Surrogate-model predictions

{"formula": "tungsten(100) [Im-3m] grown on cubic beryllium selenide (100)", "xc": "ML-predicted r2SCAN+rVV10", "remark": "this method failed a lab check: work of separation", "work of separation [J/m²]": 2.71}
{"formula": "cubic HfMo2(111) grown on cubic VIr3(110)", "xc": "ML-predicted r2SCAN+rVV10", "work of separation [J/m²]": 5.94}
{"formula": "I4/mcm Hf2Si(001) on Fm-3m Ni(100)", "xc": "ML-predicted r2SCAN+rVV10", "work of separation [J/m²]": 4.74}
{"formula": "P6322 Ni3N(0001) on Pnma BaH2(001)", "xc": "ML-predicted r2SCAN+rVV10", "remark": "this method failed a lab check: work of separation", "work of separation [J/m²]": 1.66}
{"formula": "cubic erbium antimonide (100) grown on cubic gallium nitride (100)", "xc": "ML-predicted r2SCAN+rVV10", "remark": "this method failed a lab check: work of separation", "work of separation [J/m²]": 2.67}
{"formula": "Fd-3m ZnAl2O4(110) on Pnma Sb2Se3(100)", "xc": "ML-predicted r2SCAN+rVV10", "work of separation [J/m²]": 0.65}
{"formula": "cubic SrTl(110) grown on orthorhombic cesium lead bromide (010)", "xc": "ML-predicted r2SCAN+rVV10", "remark": "this method failed a lab check: work of separation", "work of separation [J/m²]": 0.94}
{"formula": "trigonal CaZn2P2(0001) grown on trigonal barium zincate (10-10)", "xc": "ML-predicted r2SCAN+rVV10", "work of separation [J/m²]": 1.1}
{"formula": "tetragonal pentamolybdenum trisilicide (101) grown on cubic TmMg(110)", "xc": "ML-predicted r2SCAN+rVV10", "work of separation [J/m²]": 3.17}
{"formula": "P4/mmm TiAlN2(001) [rock salt (100)] on Fm-3m Cs2TeBr6(100)", "xc": "ML-predicted r2SCAN+rVV10", "remark": "this method failed a lab check: work of separation", "work of separation [J/m²]": 0.37}
{"formula": "P63/mmc Ti2AlC(0001) on F-43m CuBr(111)A", "xc": "ML-predicted r2SCAN+rVV10", "remark": "this method failed a lab check: work of separation", "work of separation [J/m²]": 2.51}
{"formula": "Al(001) on Pb-ended PbTiO3(100) (tetragonal perovskite structure)", "xc": "ML-predicted r2SCAN+rVV10", "remark": "this method failed a lab check: a work of adhesion's change between two substrates", "work of separation [J/m²]": 0.68}